These calculated values have been blurred a little, so none is exact.

For a system consisting of a pair made of the Hf vacancy and Si on the Hf site (V_{Hf}–Si_{Hf}) in hafnon (HfSiO4) (remark: the host may rearrange around Si_Hf–v_Hf(+2); the host may rearrange around v_Hf(+2)), the approximate PBE0 association energy ((Si_{Hf}–V_{Hf})⁺² formed from Si_{Hf}⁰ + V_{Hf}⁺², isolated defects minus complex) is 1.2 eV.
Approximate HSE06 hybrid DFT association energy (Fermi energy at mid-gap, isolated defects minus complex) for a pair made of Be incorporated on the B sublattice and Be incorporated on the B sublattice (Be_{B}–Be_{B}) in cubic BAs: about -0.49 eV.
Result for a pair made of Y incorporated on the Zr sublattice and La incorporated on the Hf sublattice (Y_{Zr}–La_{Hf}) in ordered Hf0.5Zr0.5O2 (Pc, ordered alloy structure) (remark: the host may rearrange around La_Hf(+1)), approximate HSE06 hybrid DFT level, association energy ((La_{Hf}–Y_{Zr})⁰ formed from La_{Hf}⁺¹ + Y_{Zr}⁻¹, isolated defects minus complex): about 0.37 eV.
Result for Ti on Hf's site next to Y on Hf's site in HfSiO4 (I41/amd), approximate HSE06 hybrid DFT level, association energy (Fermi energy at mid-gap, isolated defects minus complex): about 0.33 eV.
Method: approximate HSE06 hybrid DFT; property: association energy ((Si_{Al}–Si_{Al})⁻² formed from Si_{Al}⁻¹ + Si_{Al}⁻¹, isolated defects minus complex); structure: a pair made of Si incorporated on the Al sublattice and Si incorporated on the Al sublattice (Si_{Al}–Si_{Al}) in theta-Al2O3 (C2/m); value: 0.7 eV.
Approximate PBE0 | a pair made of Sr incorporated on the Hf sublattice and Mg incorporated on the Hf sublattice (Sr_{Hf}–Mg_{Hf}) in monoclinic HfO2 (P2_1/c) (remark: the host may rearrange around Mg_Hf–Sr_Hf(0); the host may rearrange around Sr_Hf(0)) | association energy ((Mg_{Hf}–Sr_{Hf})⁰ formed from Mg_{Hf}⁰ + Sr_{Hf}⁰, isolated defects minus complex) | about 1.54 eV
With approximate r2SCAN meta-GGA, the association energy ((B_{Si}–Ge_{Si})⁻¹ formed from B_{Si}⁻¹ + Ge_{Si}⁰, isolated defects minus complex) for B on Si's site next to Ge on Si's site in beta-Si3N4 (P63/m) is about -0.17 eV.
Approximate r2SCAN meta-GGA predicts the association energy ((Hf_{In}–N_{O})⁺³ formed from Hf_{In}⁺¹ + N_{O}⁺², isolated defects minus complex) for a pair made of N incorporated on the O sublattice and Hf incorporated on the In sublattice (N_{O}–Hf_{In}) in bixbyite In2O3 (Ia-3) (remark: Hf_In–N_O(+3) has rearranged away from the named sites) to be -1.06 eV.
If approximate HSE06 hybrid DFT is used for a pair made of Ta incorporated on the Hf sublattice and Ga incorporated on the Hf sublattice (Ta_{Hf}–Ga_{Hf}) in ordered Hf0.5Zr0.5O2 (Pc, ordered alloy structure), the resulting association energy ((Ga_{Hf}–Ta_{Hf})⁻² formed from Ga_{Hf}⁻¹ + Ta_{Hf}⁻¹, isolated defects minus complex) is about 0.12 eV.
Going by approximate r2SCAN meta-GGA, the association energy ((Sc_{Al}–Ti_{Al})⁺¹ formed from Sc_{Al}⁰ + Ti_{Al}⁺¹, isolated defects minus complex) for Sc on Al's site next to Ti on Al's site in wurtzite AlN (P63mc) should be 0.52 eV.
The association energy ((Ga_{Zn}–V_{Zn})⁺² formed from Ga_{Zn}⁺¹ + V_{Zn}⁺¹, isolated defects minus complex) for a pair made of the Zn vacancy and Ga on the Zn site (V_{Zn}–Ga_{Zn}) in InGaZnO4 (P2/m, ordered alloy structure) (remark: the host may rearrange around Ga_Zn–v_Zn(+2); a lower state of Ga_Zn–v_Zn(+2) may be missing; the host may rearrange around v_Zn(+1); a lower state of v_Zn(+1) may be missing), according to approximate r2SCAN meta-GGA, is about 0.08 eV.
In approximate HSE06 hybrid DFT, the association energy ((Sb_{Si}–F_{i})⁺² formed from Sb_{Si}⁺¹ + F_{i}⁺¹, isolated defects minus complex) associated with Sb on Si's site next to interstitial F in diamond cubic Si (Fd-3m) is about -0.47 eV.
We report the approximate HSE06 hybrid DFT association energy (Fermi energy at mid-gap, isolated defects minus complex) for a pair made of interstitial Na and substitutional Ge (Na_{i}–Ge_{Si}) in Si as 0.1 eV.
The predicted association energy ((S_{O}–H_{i})⁺⁵ formed from S_{O}⁺⁴ + H_{i}⁺¹, isolated defects minus complex) for a pair made of interstitial H and S incorporated on the O sublattice (H_{i}–S_{O}) in monoclinic HfO2 (remark: S_O–H_i(+5) may not be converged; a level of S_O–H_i may be missing), using approximate PBE0, is -0.87 eV.
Evaluating the association energy (Fermi energy at the conduction band edge, isolated defects minus complex) for Mg on C's site next to Si on C's site in C (Fd-3m) with approximate HSE06 hybrid DFT gives about -1.8 eV.
With approximate HSE06 hybrid DFT, the association energy (Fermi energy at the valence band edge, isolated defects minus complex) for a pair made of Li incorporated on the Al sublattice and Ca incorporated on the Al sublattice (Li_{Al}–Ca_{Al}) in AlN (remark: the host may rearrange around Ca_Al–Li_Al(+2)) is 0.5 eV.
We report the approximate HSE06 hybrid DFT association energy (Fermi energy at mid-gap, isolated defects minus complex) for a pair made of Te incorporated on the As sublattice and Mg incorporated on the Ga sublattice (Te_{As}–Mg_{Ga}) in GaAs as 0.4 eV.
Within the approximate HSE06 hybrid DFT approximation, the association energy (Fermi energy at the conduction band edge, isolated defects minus complex) for a pair made of the N vacancy and O on the N site (V_{N}–O_{N}) in sinoite (Si2N2O) (remark: some electrons of O_N(-3) may be the host's own; v_N can rearrange into a lower defect) takes the value -1.20 eV.
